Machine-learning estimates, not calculations

## Pca2_1 HfO2(100) on Fm-3m PbF2(111)
ML-predicted r2SCAN+rVV10 results
work of separation W_sep: 1.2 J/m^2

## P-3m1 CaCd2P2(10-11) on Pnma PbCl2(001)
ML-predicted r2SCAN+rVV10 results
work of separation W_sep: 0.5 J/m^2

## Ta(110) on B-ended Mo2B(001) (CuAl2 structure)
ML-predicted r2SCAN+rVV10 results
remark: this method has passed no lab check, and failed one on pairs that react
work of separation W_sep: 5.6 J/m^2

## Y(0001) on TiAl-ended Ti3AlN(001) (antiperovskite structure)
ML-predicted r2SCAN+rVV10 results
remark: this method has passed no lab check, and failed one on pairs that react
work of separation W_sep: 2.5 J/m^2

## Pm-3m LaCd(110) on Fm-3m Cu(111)
ML-predicted r2SCAN+rVV10 results
work of separation W_sep: 2.5 J/m^2

## R-3m KBiS2(11-20) on I-42m Cu2CdGeTe4(110)
ML-predicted r2SCAN+rVV10 results
work of separation W_sep: 0.7 J/m^2

## CuPd(110)/spinel-type ZnAl2O4(001) stack
ML-predicted r2SCAN+rVV10 results
remark: this method failed a lab check: a work of adhesion's change between two substrates
work of separation W_sep: 1.3 J/m^2

## Fd-3m LaRh2(111) on Pm-3m CuAu3(111)
ML-predicted r2SCAN+rVV10 results
work of separation W_sep: 2.8 J/m^2

## Fm-3m ThP(100) on Pm-3m NiAl(110)
ML-predicted r2SCAN+rVV10 results
work of separation W_sep: 2 J/m^2

## La(111) on LiCl(001) (rock salt structure)
ML-predicted r2SCAN+rVV10 results
remark: this method failed a lab check: a work of adhesion's change between two substrates
work of separation W_sep: 0.4 J/m^2

## Pnnm Pd2B(101) on I4/mmm TiH2(101)
ML-predicted r2SCAN+rVV10 results
work of separation W_sep: 2.4 J/m^2

## C2/m CuAl(11-2) on Pnma GeS(100)
ML-predicted r2SCAN+rVV10 results
remark: this method failed a lab check: work of separation
work of separation W_sep: 1 J/m^2